Estimates for ideal, clean interfaces

| compound | theory | remark | work of separation [J/m²] |
|---|---|---|---|
| PtIn2(110)/SnSe(100) [Pnma] | ML-r2SCAN+rVV10 | this method failed a lab check: work of separation | 0.84 |
| Re(0001) on TaN(110) (rock salt structure) | ML-r2SCAN+rVV10 | this method has passed no lab check, and failed one on pairs that react | 4.84 |
| SrS2(112)/Rb2O(110) | ML-r2SCAN+rVV10 | - | 0.85 |
| NbIr3(100)/Ba3MgNb2O9(01-11) | ML-r2SCAN+rVV10 | this method failed a lab check: work of separation | 3.34 |
| CoGe(110)/GdNbO4(110) | ML-r2SCAN+rVV10 | this method failed a lab check: work of separation | 1.06 |
| InGaSb2(100) [zincblende (110)]/OsAl2(001) | ML-r2SCAN+rVV10 | - | 1.28 |
| MoSi2(110)/Hf2S(0001) | ML-r2SCAN+rVV10 | - | 4.14 |
| LaPb3(110)/PdTe2(0001) | ML-r2SCAN+rVV10 | - | 1.27 |